Estimates, from a fitted model

For each compound: ML-estimated lattice thermal conductivity [W m⁻¹ K⁻¹]; ML-estimated atomic volume [Å³]; ML-estimated shear modulus μ [GPa]
Yb0.94Fe4Sb7.242Cl4.828, 1.45 22.1 33.5
InTe2Ag0.49Au0.51 [I-42d], 0.96 32.3 15.3
Bi2Zn2Eu, 1.92 28.4 19.3
La2TeI, 3.34 32.9 20.2
FeSb1.9Ge0.1Te, 1.51 23.9 35.0
CoS3, 16.9 15.52 72
W0.324V0.486NiAs [No. 216], 4.15 13.57 65
Co0.001Cu0.009Bi2Te2Se, 0.92 32.3 18.8